crystal, space group, method, remark, result
ZrGeTe4(010) contacted by In(001), -, ML-r2SCAN+rVV10 with HSE06 band edges, this method failed a lab check, electron barrier 0.38 eV
C22H14O, P-1, ML-DFT-r2SCAN, -, static dielectric constant 3.99